{"compound": "rhombohedral GeSb2Te4(0001) on cubic RuSi(100)", "method": "ML-r2SCAN+rVV10 with HSE06 band edges", "valence offset (film less substrate) [eV]": 0.09}
{"compound": "cubic LiBr(100) on layered LiNbO2(0001)", "method": "ML-r2SCAN+rVV10 with HSE06 band edges", "valence offset (film less substrate) [eV]": -4.41}
{"compound": "hexagonal BeO(10-10) on orthorhombic Sr2Ta2O7(010)", "method": "ML-r2SCAN+rVV10 with HSE06 band edges", "valence offset (film less substrate) [eV]": 0.42}
{"compound": "monoclinic Nb2O5(001) on tetragonal SnO2(100)", "method": "ML-r2SCAN+rVV10 with HSE06 band edges", "valence offset (film less substrate) [eV]": 0.34}
{"compound": "rhombohedral MgAl2Se4(0001) on monoclinic TaON(100)", "method": "ML-r2SCAN+rVV10 with HSE06 band edges", "valence offset (film less substrate) [eV]": 2.16}
{"compound": "P3121 Te(10-10) on Pnma SrCaGe(001)", "method": "ML-r2SCAN+rVV10 with HSE06 band edges", "valence offset (film less substrate) [eV]": -0.10}
{"compound": "cubic GaSb(110) on rhombohedral Bi2Se3(0001)", "method": "ML-r2SCAN+rVV10 with HSE06 band edges", "valence offset (film less substrate) [eV]": 1.11}
{"compound": "P21/c La2SiO5(100) on P63/mmc LiO(0001)", "method": "ML-r2SCAN+rVV10 with HSE06 band edges", "valence offset (film less substrate) [eV]": -0.80}